## trigonal Mn11O21Ta4 (#165)
ML-DFT-HSE06 results
predicted band gap including spin-orbit coupling: 3.6 eV